Provenance: each value below was estimated by a machine-learned model emulating the named method, and none was calculated or measured. Some random noise has been added.

For a pair of adjacent defects in SiGe, ordered as zinc blende (the real alloy is random) comprising the Cu interstitial and interstitial Pd, the estimated HSE06 binding energy (separated minus paired, all defects neutral) is about 0.8 eV.
Checked the estimated r2SCAN segregation energy (final minus initial energy as the dopant leaves the semiconductor interior for the best interface site) for the PdCu3/Si(111) heterointerface hosting F at an interstitial site (remark: an idealized interface) and got -1.2 eV.
In this work, the relaxed film-substrate work of separation for the Mo(110)/LaAlO3(10-10) (rhombohedral perovskite structure) boundary decorated with an amount of Si equivalent to 0.20 ML (remark: this method failed a lab check: a work of adhesion's change between two substrates) at the estimated r2SCAN+rVV10 level is 1.24 J/m².
For the F interstitial placed at the Ni3Sn4-on-Ge(110) interface (remark: an idealized interface), the estimated r2SCAN interfacial dopant segregation energy is about -0.71 eV.
For As at a site normally held by O and Ti substituting for Sn in adjacent positions in the litharge-type SnO lattice, the binding energy (neutral pair relative to its separate neutral parts, positive if bound) expected from estimated HSE06 is about 0.61 eV.
The pair stabilization energy (energy saved by combining two neutral defects into a neutral complex) that estimated HSE06 assigns to the Ag-on-Si substitution next to one F atom in place of a host Ge atom in SiGe (F-43m) is 2.54 eV.
For the pair binding energy (energy of the isolated neutral defects minus that of the neutral pair) for SnO with an empty O lattice site sitting right next to a single Cd atom replacing Sn, the estimated HSE06 value is about 1.50 eV.
Question: For SiGe (F-43m) with the S-on-Ge substitution sitting right next to substitutional W on the Si site, what is the pair dissociation energy (energy needed to split the neutral pair into isolated neutral defects) in estimated HSE06? Answer: 2.4 eV.
With the estimated HSE06 functional, the defect-pair binding energy (all species neutral, positive for attraction) for interstitial O in the first coordination shell of an extra Fe atom between lattice sites in SiGe, ordered as zinc blende (the real alloy is random) works out to about 0.39 eV.
The estimated r2SCAN number for the relaxed adhesion energy (work per area to split the interface, minimized over which surface keeps the impurity) of the Ni(001)/TiO2-ended cubic perovskite-type SrTiO3(001) interface after the addition of C at a coverage of 0.46 ML (remark: not checked against measurements) is 1.01 J/m².
In the case of the interface between Au(111) and O-ended PtCoO2(0001) (delafossite structure) containing a sheet density of 6.3e14 O atoms per cm² (remark: this method has passed no lab check, and failed one on pairs that react), the relaxed work of separation from estimated r2SCAN+rVV10 is 0.89 J/m².
For the interstitial trapping energy of a vacancy decorated with two In on adjacent substitutional sites in germanium with Hf at an interstitial site attached (remark: all defects neutral), estimated HSE06 yields 2.06 eV.
Based on estimated r2SCAN, the relaxed separation energy per unit area for a layer of Ni(111) on a substrate of IrO2(110) (rutile structure) with B at 1/4 monolayer coverage sandwiched between them (remark: not checked against measurements) is estimated at 2.5 J/m2.
Turning to the P_Si substitutional defect where ScRh3 meets Si(110) (remark: an idealized interface), the estimated r2SCAN dopant segregation energy (positive if the dopant prefers the semiconductor interior to every interface site) amounts to -1.2 eV.
The entry for C at a site normally held by O paired with a single N interstitial at nearest-neighbour distance in β-Ga2O3 records the estimated HSE06 neutral-pair binding energy as about 4.1 eV.
With exchange and correlation described by estimated r2SCAN, the segregation energy (dopant energy at the best interface site minus that inside the semiconductor) for one F atom in an interstitial position at the amorphous Ga2O3/Ge(001) interface (remark: an idealized interface; a learned potential made the glass) is -0.8 eV.
